Y3Ba2PH2O6 [I-4] / ML-r2SCAN / electron effective mass: 1.79 m_e
PtB [Cmcm], B and Pt on each other's sites, charge: 0 / ML-r2SCAN / antisite pair formation energy (nearby sites): 3.84 eV
a-Si0.77Sc0.17La0.06O1.72N0.11 / an ML model of a learned potential / dens.: 2.73 g cm⁻³
Hf2Pb3S7 [Cmc21], oxygen incorporated on the sulfur sublattice / ML-r2SCAN+rVV10 with HSE06 band edges (remark: further charges may be stable) / (+1/0) CTL above the VBM: 0.01 eV